Estimates for ideal, clean interfaces

| formula | theory | remark | ideal work of separation [J m-2] |
|---|---|---|---|
| P-6m2 InSe(0001) on P63/mmc ScAl3C3(0001) | surrogate r2SCAN+rVV10 | - | 1.05 |
| trigonal Ac<sub>2</sub>O<sub>3</sub>(01-11)/rhombohedral Al<sub>2</sub>O<sub>3</sub>(01-12) stack | surrogate r2SCAN+rVV10 | - | 1.57 |
| Cmcm NiB(010) on P6/mmm YSi2(11-20) | surrogate r2SCAN+rVV10 | - | 2.03 |
| tetragonal CoPt(100)/cubic CoAl(100) stack | surrogate r2SCAN+rVV10 | - | 4.56 |
| Pm-3m TiIr3(100) on P63/mmc Ti(0001) | surrogate r2SCAN+rVV10 | - | 6.65 |
| rutile-type SnO<sub>2</sub>(100)/Ce(001) interface | surrogate r2SCAN+rVV10 | this method failed a lab check: a work of adhesion's change between two substrates | 5.25 |
| hexagonal ScTe(10-13)/trigonal Li<sub>2</sub>CeP<sub>2</sub>(0001) stack | surrogate r2SCAN+rVV10 | this method failed a lab check: work of separation | 1.22 |
| tetragonal Ca<sub>4</sub>As<sub>2</sub>O(001)/defect chalcopyrite ZnIn<sub>2</sub>Te<sub>4</sub>(100) stack | surrogate r2SCAN+rVV10 | - | 0.46 |
| anti-CdI2-type Nb<sub>2</sub>C(0001)/Sn(100) interface | surrogate r2SCAN+rVV10 | this method has passed no lab check, and failed one on pairs that react | 3.26 |
| Mo(110) on BaO-ended BaZrO3(001) (cubic perovskite structure) | surrogate r2SCAN+rVV10 | this method failed a lab check: a work of adhesion's change between two substrates | 0.86 |
| Cmcm LaRh(010) on I41/amd Mg2NF(001) | surrogate r2SCAN+rVV10 | this method failed a lab check: work of separation | 1.38 |
| TiSi<sub>2</sub>(111) (C54 type)/Sr(111) interface | surrogate r2SCAN+rVV10 | this method has passed no lab check, and failed one on pairs that react | 1.81 |
| P-6m2 MoP(0001) on P63/mcm Y5Ge3(0001) | surrogate r2SCAN+rVV10 | - | 3.49 |
| In<sub>2</sub>O<sub>3</sub>(01−12) (corundum type)/Hf(0001) interface | surrogate r2SCAN+rVV10 | this method failed a lab check: a work of adhesion's change between two substrates | 4.94 |
| ε-Ni<sub>3</sub>N(0001)/Cu3Au-type VIr<sub>3</sub>(111) stack | surrogate r2SCAN+rVV10 | - | 5.46 |
| cubic Ca(111)/trigonal CaMg<sub>2</sub>As<sub>2</sub>(10-11) stack | surrogate r2SCAN+rVV10 | this method failed a lab check: work of separation | 0.8 |